Q: What does ML-HSE06 on a learned potential's paths give for Tiᵢ migration in LiYTi₂O₆ (#26) (ion charge: 1, path: the easiest)?
A: The migration barrier is 1.7 eV.

Task: estimate the ML-r2SCAN result for a (001)-oriented K₂Li₂BeSn₂HgTe₈ surface (#11).
Answer: ionization potential 4.8 eV

Task: estimate the ML-r2SCAN+rVV10 result for amorphous C53B25H22 at 1.727 g/cm³ (remark: a learned potential made the glass).
Answer: formation energy 0.3 eV/atom

Task: estimate the ML-r2SCAN+rVV10 with HSE06 band edges result for the cubic LiBr (100)/rhombohedral La₄Ti₃O₁₂ (101̄4) heterojunction.
Answer: valence offset (film less substrate) 0.2 eV

Q: What does ML-r2SCAN give for a NiAg/a-HfO₂ stack, interfacial oxygen 7 nm⁻² (remark: a learned potential made the glass; this method failed a lab check)?
A: The effective work function is 5.5 eV.

Task: estimate the ML-r2SCAN result for a (101̄7)-oriented LaRh(BO₃)₂ surface (#148).
Answer: ionization potential 5.0 eV

Q: What does ML-r2SCAN+rVV10 give for P63/mmc Nd(0001) on Pnma TiB(001) (remark: this method failed a lab check)?
A: The work of separation is 3.0 J/m².

Task: estimate the ML-r2SCAN+rVV10 result for BL NiI₂O₈ (remark: this method failed a lab check).
Answer: work of separation 0.50 J/m²

Task: estimate the ML-r2SCAN result for CsSrCr3Cu3O12 (I4/mcm) (remark: without LO-TO splitting).
Answer: highest zone-center phonon frequency 926 cm⁻¹

Q: What does ML-r2SCAN+rVV10 give for a single Bi ↔ Ta site swap in Ti₄TaBi₂ (#140) (charge: 0)?
A: The energy to exchange two nearby atoms is 2.3 eV.

Q: What does ML-r2SCAN+D4 give for ZrO(TeO₃) (#11)?
A: The predicted band gap is 3.5 eV.

Q: What does ML-r2SCAN with HSE06 band edges give for La on Ba's site in Ba2ZnMoO6 (Fm-3m) (remark: further charges may be stable)?
A: The transition level above valence band (+1/0) is 3.1 eV.

Task: estimate the ML-r2SCAN result for calcium-titanium glass (79 at.% Ca and 21 at.% Ti) (remark: a learned potential made the glass).
Answer: density 2.0 g/cm³

Task: estimate the ML-r2SCAN+rVV10 result for BeGaSiP₃ (#5).
Answer: shear modulus 67 GPa

Task: estimate the ML-r2SCAN+U result for a (100)-oriented AlFeO₃ surface (#99).
Answer: surface energy 1.3 J/m²

Task: estimate the ML-r2SCAN result for Ag₁₆Cu₈SbO₄(PO₄)₇ (#13).
Answer: mean electron effective mass 1.6 electron masses